TiIr<sub>3</sub>(100) (Pm-3m) contact to germanium difluoride (100) (P2<sub>1</sub>2<sub>1</sub>2<sub>1</sub>) | ML-r2SCAN+rVV10 with HSE06 band edges (remark: this method failed a lab check) | electron Schottky barrier: 2.78 eV
aluminum(100) (Fm-3m) contact to zinc metastannate (11-20) (R3c) | ML-r2SCAN+rVV10 with HSE06 band edges (remark: this method failed a lab check) | electron Schottky barrier: -0.40 eV
ThNi<sub>2</sub>(0001) (P6/mmm) contact to zirconium diselenide (0001) (P-3m1) | ML-r2SCAN+rVV10 with HSE06 band edges (remark: this method failed a lab check) | electron Schottky barrier: 0.17 eV
rhodium(100) (Fm-3m) contact to barium magnesium niobate (0001) (P-3m1) | ML-r2SCAN+rVV10 with HSE06 band edges (remark: this method failed a lab check) | electron Schottky barrier: 1.31 eV
chromium tetraboride (101) (Pnnm) contact to zinc sulfide (110) (F-43m) | ML-r2SCAN+rVV10 with HSE06 band edges (remark: this method failed a lab check) | electron Schottky barrier: 1.21 eV
silver(111) (Fm-3m) contact to magnesium aluminate (110) (Fd-3m) | ML-r2SCAN+rVV10 with HSE06 band edges (remark: this method failed a lab check) | electron Schottky barrier: 3.39 eV
niobium nitride (100) (Fm-3m) contact to erbium(III) sulfide (0001) (P-3m1), coincidence cell 3 | ML-r2SCAN+rVV10 with HSE06 band edges (remark: this method failed a lab check; 4f levels left out) | electron Schottky barrier: 0.11 eV
Pm-3m NdZn(110) on Fm-3m MgSe(100) | ML-r2SCAN+rVV10 with HSE06 band edges (remark: this method failed a lab check; 4f levels left out) | electron Schottky barrier: 0.16 eV
nickel germanide (001) (Pnma) contact to cobalt aluminate (100) (Fd-3m) | ML-r2SCAN+rVV10 with HSE06 band edges (remark: this method failed a lab check) | electron Schottky barrier: 2.90 eV
P63/mmc Mg(10-11) on P21/c Ag2SiS3(001) | ML-r2SCAN+rVV10 with HSE06 band edges (remark: this method failed a lab check) | electron Schottky barrier: 0.58 eV
niobium(100) (Im-3m) contact to copper gallium diselenide (101) (I-42d) | ML-r2SCAN+rVV10 with HSE06 band edges (remark: this method failed a lab check) | electron Schottky barrier: 0.54 eV
I4/m Nb5Te4(100) on I4/mmm La2O2Te(103) | ML-r2SCAN+rVV10 with HSE06 band edges (remark: this method failed a lab check) | electron Schottky barrier: 1.97 eV
Fm-3m PaN(110) on Fm-3m CdF2(110), fit 2 | ML-r2SCAN+rVV10 with HSE06 band edges (remark: this method failed a lab check) | electron Schottky barrier: -0.05 eV
Pa-3 CuS2(100) on F-43m AgI(100) | ML-r2SCAN+rVV10 with HSE06 band edges (remark: this method failed a lab check) | electron Schottky barrier: 1.80 eV
vanadium(100) (Im-3m) contact to SiGe(110) (F-43m) | ML-r2SCAN+rVV10 with HSE06 band edges (remark: this method failed a lab check) | electron Schottky barrier: 0.78 eV
titanium disilicide (111) (Fddd) contact to AgScO<sub>2</sub>(0001) (R-3m) | ML-r2SCAN+rVV10 with HSE06 band edges (remark: this method failed a lab check) | electron Schottky barrier: 2.42 eV